Crystal, Symmetry, System, Method, Remark, Result
Ti₄Ge₂C₃, "R3̄m, rhombohedral", -, ML-r2SCAN, -, estimated band gap 0.00 eV
cubic Y₂O₃(110)/monoclinic HfS₃(001) heterointerface, -, -, ML-r2SCAN+rVV10 with HSE06 band edges, -, valence offset (film less substrate) 0.44 eV
Li₃Cr₂VO₆, "C2/m, monoclinic", -, ML-HSE06, -, electronic permittivity 4.22
Y7MgAl16Sn16, I4/mmm, (105) surface, ML-r2SCAN, -, work function 4.04 eV
Sc9Al3As2PbO22, C2/c, Sc vacancy, ML-HSE06, further charges may be stable, transition level above valence band (0/-1) 0.78 eV
Ba₄HfZrO₈, "Cmmm, orthorhombic", -, ML-r2SCAN, -, shear modulus 59 GPa
GaSb₅(112̄1) surface, "P3m1, trigonal", -, ML-RPBE, -, adsorption energy of S by RPBE -0.02 eV
GdV(PO₄)₂, "C2, monoclinic", calculated at 300 K, ML-r2SCAN+U, -, isotopically pure lattice thermal conductivity 3.3 W/(m K)
YAsSe₃, "P2₁/m, monoclinic", -, ML-r2SCAN and r2SCAN+rVV10, -, static dielectric constant 19.0
Y₃Cu₂Ga₂(211) surface, "Pm3̄n, cubic", -, ML-RPBE, -, adsorption energy of CO by RPBE -1.77 eV
K₂Li₂CaMo₃O₁₂, "P2₁/c, monoclinic", -, ML-r2SCAN, -, electronic permittivity 2.79
Y₂Fe₁₅Ni₂, "R3̄m, rhombohedral", -, ML-r2SCAN, -, plasma frequency 3.49 eV
non-crystalline HfTiAlOx (Hf:Ti:Al = 73:18:9), -, -, ML-r2SCAN+rVV10, a learned potential made the glass, density 8.16 g/cm³
ErYPt2Zn2, P4/mmm, -, ML-r2SCAN, -, shear modulus 34.7 GPa
Cs3TlB4Se16, Cc, -, ML-HSE06, -, estimated band gap 2.39 eV
Ca2PdIn3, Fmmm, (110) surface, ML-r2SCAN, -, work function 3.55 eV
Cs₂HgGeSe₂S₂, "P1̄, triclinic", -, ML-r2SCAN, -, static dielectric constant 9.0
Ac₄Ti₃O₁₂, "Pc, monoclinic", -, ML-HSE06, -, electronic permittivity 4.66
BaEu(OH)₂Cl₂, "P3m1, trigonal", -, ML-r2SCAN, -, electron effective mass 0.43 electron masses
WSe2, P63/mmc, interstitial H, ML-r2SCAN+rVV10 with HSE06 band edges, further charges may be stable, transition level above valence band (0/-1) 1.41 eV
K₉Rb₃Ga₂As₆Au₄, "P2/c, monoclinic", -, ML-r2SCAN+rVV10, -, formation energy -0.59 eV per atom
Cu3Au(111) on SrHfO3(001) (orthorhombic perovskite structure), -, -, ML-r2SCAN+rVV10 with HSE06 band edges, -, electron barrier 2.31 eV
TaMoO₄, "Cmmm, orthorhombic", -, ML-r2SCAN, -, electronic permittivity 6.54
non-crystalline LaNbTiOx (La:Nb:Ti = 47:44:9), -, -, ML-r2SCAN+rVV10, a learned potential made the glass, density 5.43 g/cm³
La₂ScZn₆Ga₄Ni₃, "Pmm2, orthorhombic", -, ML-r2SCAN, -, bulk modulus 96 GPa
Mg₇In₄₅, "C2/m, monoclinic", "neutral In vacancy defect (Vac_In), In-rich limit", ML-r2SCAN, -, formation energy -0.07 eV
β-AlGaO₃/β-(AlₓGa₁₋ₓ)₂O₃ (x = 0.375) heterojunction on β-Al₂O₃(2̄01), -, -, an ML model of a dielectric-dependent hybrid + spin-orbit coupling, this method failed a lab check, hole barrier from the first layer into the second -0.09 eV
Ba₂SrCr₂O₆, "I4/mmm, tetragonal", -, ML-r2SCAN+U, -, estimated band gap 0.76 eV
Bi2In4Se9, P-3c1, -, ML-r2SCAN, -, bulk modulus 61 GPa
"WBe on top of a-Al₂O₃, with 4.5 O/nm² at the interface", -, -, ML-r2SCAN, a learned potential made the glass; this method failed a lab check, effective work function 4.42 eV
OGePt(107) surface, "I4₁/amd, tetragonal", -, ML-r2SCAN, -, surface energy 0.73 J/m²
Sm₂IrAg(331) surface, "Fm3̄m, cubic", -, ML-r2SCAN, -, work function 3.11 eV